Machine-learning estimates, not calculations

## L12 VIr₃(110) on an anti-ThCr2Si2-type La₂BiO₂(101) substrate
estimated r2SCAN+rVV10 results
work of interfacial separation: 2.3 J/m2

## P63/mmc Mg(10-11) on Pm-3m TaIr3(110)
estimated r2SCAN+rVV10 results
work of interfacial separation: 3.9 J/m2

## β-Ta₂N(0001) on a hexagonal ZrB₂(0001) substrate
estimated r2SCAN+rVV10 results
work of interfacial separation: 9 J/m2

## Ce(111) on HfO2(101) (tetragonal zirconia structure)
estimated r2SCAN+rVV10 results
remark: this method failed a lab check: a work of adhesion's change between two substrates
work of separation (WoS): 1.7 J/m2

## tetragonal CuAu(101) on an antiperovskite Ti₃AlN(110) substrate
estimated r2SCAN+rVV10 results
work of interfacial separation: 3.7 J/m2

## Fe(110) on B-ended MgB2(10−14) (aluminium diboride structure)
estimated r2SCAN+rVV10 results
remark: this method has passed no lab check, and failed one on pairs that react
work of separation (WoS): 3.2 J/m2

## tetragonal Ti₅Te₄(110) on a cubic Nb₃Ge(100) substrate
estimated r2SCAN+rVV10 results
work of interfacial separation: 1.8 J/m2

## C15 YRh₂(100) on a fcc Al(110) substrate
estimated r2SCAN+rVV10 results
work of interfacial separation: 4 J/m2

## P21/c Co2Al9(101) on P63/mmc K3Bi(10-10)
estimated r2SCAN+rVV10 results
remark: this method failed a lab check: work of separation
work of interfacial separation: 1 J/m2

## Pmmn Cu3Al(001) on Im-3m Ta(100)
estimated r2SCAN+rVV10 results
work of interfacial separation: 3.6 J/m2

## CuZn(110) on C(111) (diamond structure)
estimated r2SCAN+rVV10 results
remark: this method failed its lab check
work of separation (WoS): 1.4 J/m2

## Pm-3m CoAl(110) on P-3m1 Ge2As2Te5(0001)
estimated r2SCAN+rVV10 results
remark: this method failed a lab check: work of separation
work of interfacial separation: 1.4 J/m2